Estimated by a model fitted to DFT

According to ML-HSE06, the 1NN complex of substitutional Si on the O site with Be at a site normally held by Hf in monoclinic HfO2 (remark: shallow levels aren't counted) has a 0/-2 thermodynamic level below the CBM of 1.86 eV.
According to surrogate HSE06, N on Si's site next to S on C's site in 4H-SiC has a pair binding energy (N_Si(+1) + S_C(+2) → N_Si–S_C(+3)) of -0.47 eV.
At the estimated HSE06 level, the V_N defect in the first coordination shell of Ta occupying one Ga site in wurtzite GaN (space group P63mc) shows a binding energy associated with Ta_Ga(0) + v_N(+1) → Ta_Ga–v_N(+1) of 1.45 eV.
According to ML-HSE06, a complex of a lithium interstitial and a manganese interstitial in Hf0.5Zr0.5O2 in hafnia's polar orthorhombic form, with Hf and Zr in alternate (001) planes has a binding energy for Li_i(+1) + Mn_i(-1) → Li_i–Mn_i(0) of 0.46 eV.
According to ML-HSE06, B on Si's site next to Fe on Si's site in silicon has a binding energy of the pair in charge state 0 of 0.51 eV.
According to estimated HSE06, the nearest-neighbour pair of Lu on the Al sublattice and F at an interstitial site in θ-Al2O3 (space group C2/m) has a binding energy (positive if they attract) (Lu_Al(0) + F_i(+1) → Lu_Al–F_i(+1)) of 0.67 eV.
According to ML-HSE06, a nearest-neighbor pair of a Cr atom at an interstitial site and Si substituting for Zr in monoclinic ZrO2 (remark: shallow levels aren't counted) has a +3/+2 charge-state transition energy above the VBM of 1.98 eV.
At the ML-HSE06 level, the nearest-neighbour configuration of the C_i defect and F on the O sublattice in α-quartz SiO2 (remark: shallow levels aren't counted) shows an energy of the +3/+2 transition above the valence band top of 0.97 eV.